Estimated by a model fitted to DFT

We ran ML-r2SCAN+rVV10 on perovskite LaLuO3(100)/hexagonal MoSe2(0001) and found that its work of separation is 0.46 J/m^2.